These calculated values have been blurred a little, so none is exact

Calculations on a complex of a single Sr atom replacing Hf and Ti substituting for Hf at nearest-neighbour separation in HfO2 [Pca21] with approximate HSE06 (remark: the host may rearrange around Sr_Hf–Ti_Hf(+1); the host may rearrange around Sr_Hf(+1)) yield a complex binding energy, Sr_Hf(+1) + Ti_Hf(0) → Sr_Hf–Ti_Hf(+1) of 0.97 eV. With approximate r2SCAN, we obtain for migration of interstitial N in MoS2 [P63/mmc] (bulk 2H, charge 0, unpaired electrons: 1) a migration barrier (within the (0 0 1) plane) of 2.33 eV. With approximate HSE06, we obtain for a nearest-neighbor pair of a vacant O site and a vacancy on the Be site in wurtzite BeO a 0/-1 level relative to the VBM of 5.72 eV. With approximate HSE06, we obtain for a nearest-neighbor pair of a N_O substitution and Ga at an Al site in theta-Al2O3 a fixed-charge binding energy for Ga_Al(0) + N_O(0) → Ga_Al–N_O(0) of 0.01 eV. With approximate HSE06, we obtain for Ca on the Zr site next to N replacing an O atom in baddeleyite (ZrO2) (remark: the host may rearrange around Ca_Zr–N_O(0)) a E(+1/0) − E_VBM of 2.31 eV. With approximate HSE06, we obtain for a complex of an O atom occupying an As site and Si in place of one Ga atom in zinc-blende GaAs [F-43m] an energy lowering upon pairing, O_As(+1) + Si_Ga(+1) → O_As–Si_Ga(+2) of 0.12 eV. Calculations on Nb in place of one Sn atom paired with Sb replacing a Sn atom in rutile SnO2 [P42/mnm] with approximate HSE06 yield a binding energy for all-neutral constituents of -0.28 eV. Calculations on W on In's site next to a vacancy of In in crystalline InGaZnO4, with Ga and Zn ordered in rows with approximate HSE06 yield an energy of the 0/-1 transition above the valence band top of 2.61 eV. With approximate HSE06, we obtain for a complex of aluminum substituting for gallium and nitrogen at an oxygen site in β-Ga2O3 a ε(+1/0) referenced to the valence band edge of 1.85 eV. Calculations on the Se_P–V_P complex carrying total charge 0 in InP [F-43m] (zinc-blende) with approximate HSE06 yield an energy barrier for diffusion (excluding formation) (in all three dimensions) of 2.07 eV. Calculations on the +1 state of Al atom at an interstitial site in BN [P63/mmc] (hexagonal) with approximate r2SCAN yield a long-range migration barrier (within the (0 0 1) plane) of 0.05 eV. Calculations on interstitial nickel diffusion in Si [Fd-3m] (diamond-cubic, charge 0) with approximate r2SCAN yield a kinetic barrier to long-range diffusion (in all three dimensions) of 0.23 eV.